Surrogate-model predictions

Q: What does surrogate r2SCAN+rVV10 give for a film of cubic MgPd(110) on hexagonal Co(0001)?
A: The work of interfacial separation is 3.13 J m-2.

Q: What does surrogate r2SCAN+rVV10 give for Sc(0001) on SiC(110) (zinc blende structure) (remark: this method failed its lab check)?
A: The work of separation (WoS) is 4.06 J m-2.

Task: estimate the surrogate r2SCAN+rVV10 result for a film of trigonal Er2O2Se(0001) on orthorhombic Si2N2O(010).
Answer: work of interfacial separation 2.26 J m-2

Q: What does surrogate r2SCAN+rVV10 give for a film of tetragonal LaCuOS(102) on tetragonal PbTiO3(100)?
A: The work of interfacial separation is 1.53 J m-2.

Task: estimate the surrogate r2SCAN+rVV10 result for P-3m1 Ti2O(10-10) on I-42d SiO2(100) (remark: this method failed a lab check: work of separation).
Answer: work of interfacial separation 3.19 J m-2

Q: What does surrogate r2SCAN+rVV10 give for P4/mmm BaNb7O9(001) on C2/m CuAl(001)?
A: The work of interfacial separation is 1.49 J m-2.

Task: estimate the surrogate r2SCAN+rVV10 result for P6422 TaSi2(10-10) on R-3 Y6WO12(01-12) (remark: this method failed a lab check: work of separation).
Answer: work of interfacial separation 1.96 J m-2

Task: estimate the surrogate r2SCAN+rVV10 result for a film of hexagonal LaZn5(11-21) on delafossite PtCoO2(0001).
Answer: work of interfacial separation 4.89 J m-2